Estimates, from a fitted model

Columns: ML-estimated band gap energy [eV]; ML-estimated Debye temperature [K]; ML-estimated Young's modulus E [GPa]
HoCu0.15Fe0.85O3: 1.97, 455, 204
YCeS3: 1.37, 302, 89
Ti0.05Yb0.95Cl3: 3.68, 186, 32.0
WBi2BaO7: 3.14, 275, 110
SrSiP2: 1.94, 330, 75
Sc0.92TlCr0.08Te2: 0.49, 168, 51
BaTe0.3W0.7Mo2O9: 2.45, 295, 72
CsBaO3 [Pnma]: 3.90, 192, 40.8